trigonal Ac₆O₁₀ (space group P3̄1m) by ML-DFT-r2SCAN => formation energy from the elements -3.42 eV atom⁻¹
tetragonal AsNaPdS₄ (space group I4/mcm) by ML-DFT-r2SCAN => formation energy from the elements -0.52 eV atom⁻¹